| Compound | Symmetry | Functional | Remark | Result |
|---|---|---|---|---|
| Al1 Pt4 Rh4 Si3 (10-10) surface | No. 186 | ML-RPBE | - | DFT-RPBE OH adsorption energy -0.48 eV |
| Ni3Ge(100) contact to YF3(010) | - | ML-r²SCAN+rVV10 with HSE06 band edges | this method failed a lab check | ΦBn 3.72 eV |